Machine-learning estimates, not calculations

corundum (Al2O3), nearest-neighbor pair of a vacancy on the O site and a P_Al substitution / ML-estimated HSE06 / charge-neutral pair binding energy 1.51 eV
3C-GaP, substitutional Ba on the Ga site in the first coordination shell of Mg at a site normally held by Ga / estimated HSE06 / energy lowering upon pairing, Ba_Ga(+1) + Mg_Ga(-1) + h⁺ → Ba_Ga–Mg_Ga(+1) 0.54 eV
bulk 2H-WS2, complex of Al substituting for W and substitutional Ti on the W sublattice / ML-HSE06 / binding energy evaluated at the valence band's top 0.14 eV
InGaZnO4 [P2/m], single Ta atom replacing In and a single Zn vacancy on neighbouring sites, an ordered alloy / ML-HSE06 / binding energy (positive if they attract) (Ta_In(+2) + v_Zn(-1) → Ta_In–v_Zn(+1)) 1.04 eV
CaF2 [Fm-3m], migration of interstitial silicon, fluorite-type, charge 0 / surrogate HSE06 / migration enthalpy 0.78 eV
c-Si, complex of Ag substituting for Si and a single Ga atom replacing Si at nearest-neighbour separation / ML-predicted HSE06 / Fermi-level-dependent binding energy at the valence band's top 1.28 eV
baddeleyite-type HfO2, As on O's site next to Lu on Hf's site / ML-predicted HSE06 (remark: shallow levels aren't counted) / +6/+4 charge-state transition energy above the VBM 1.1 eV
germanium, Te on Ge's site next to interstitial F / ML-predicted HSE06 / defect-pair binding energy for Te_Ge(+2) + F_i(-1) → Te_Ge–F_i(+1) 0.79 eV